Learned estimates of DFT results for materials that may not exist (not calculations):

Within ML-HSE06 hybrid DFT, Ni3MnCaGe4 (space group #12) is found to have an estimated energy gap of 0.0 eV.